{"formula": "VFe3B2TeIr", "sg": "Immm, No. 71", "xc": "ML-r2SCAN", "abs(P(EF)) [%]": 3.6}
{"formula": "InPdCa4", "sg": "C2/c, No. 15", "xc": "ML-r2SCAN", "average volume per atom [Å3/atom]": 31.2}
{"formula": "orthorhombic Ni3As2O8", "xc": "ML-r2SCAN+U", "c-axis hole mass mh,c [m_e]": 3.8}
{"formula": "AgPtF6", "sg": "C2/m", "xc": "ML-r2SCAN", "crystallographic density Dx [g/cc]": 6.19}
{"formula": "K2ZnBaS2F2", "sg": "P4mm, No. 99", "xc": "ML-r2SCAN", "hole effective mass mh* in the (001) plane [m_e]": 1.08}
{"formula": "Na10H10Br2O2", "sg": "I4/mmm, No. 139", "xc": "ML-r2SCAN+rVV10 shifted to the HSE06 gap", "photon energy hν at the 10 per micron onset of direct absorption [eV]": 5.71}
{"formula": "CuAu(101) on lithium niobate (11−20) (lithium niobate structure)", "xc": "ML-r2SCAN+rVV10", "remark": "this method failed a lab check", "Wad (capped at 2γ_metal) [J m⁻²]": 0.79}
{"formula": "Al5RhNiSr", "sg": "Imm2, No. 44", "xc": "ML-r2SCAN", "−ε1/ε2 at 633 nm": 0.39}